At the ML-r2SCAN+rVV10 level, a film of zinc-blende ZnTe(110) on trigonal AlPO4(10-10) shows an interface dipole of -0.76 eV.
At the ML-r2SCAN+rVV10 level, a film of GaSe(0001) (P63/mmc) on antifluorite Be2C(111) shows an interface dipole of 0.10 eV.
According to ML-r2SCAN+rVV10, a film of NaCl-type TbTe(100) on tetragonal CuInSe2(101) has an interface dipole of -1.49 eV.
At the ML-r2SCAN+rVV10 level, a film of rhombohedral PdCoO2(0001) on cubic SiC2N4(110) shows an interface dipole of -0.48 eV.
At the ML-r2SCAN+rVV10 level, a film of α-Al(111) on rock-salt LiF(100) shows an interface dipole of 1.34 eV.
At the ML-r2SCAN+rVV10 level, I-42d ZnSiAs2(110) on Im-3 CoSb3(110) shows an interface dipole of 0.66 eV.
According to ML-r2SCAN+rVV10, a film of rhombohedral RbTbS2(10-14) on hexagonal InGaO3(10-12) has an interface dipole of -1.43 eV.
At the ML-r2SCAN+rVV10 level, Fm-3m SrF2(111) on Fm-3m GeTe(111) shows an interface dipole of -0.27 eV.